Estimated by a model fitted to DFT

| Crystal | Functional | Work per unit area to separate the interface into two free surfaces [J m⁻²] |
|---|---|---|
| Fe3Si(111) [Fm-3m] on Fe(110) [Im-3m] | estimated r2SCAN+rVV10 | 4.42 |